Calculated results with some random noise added

formula  symmetry  system  theory  result
Y2O3  Ia-3  K interstitial in the +1 charge state, bixbyite  approximate r2SCAN  activation energy for migration (in all three dimensions) 1.48 eV
SiC  F-43m  diffusing Cu interstitials in charge state +1, 3C  approximate r2SCAN  migration barrier (in all three dimensions) 1.75 eV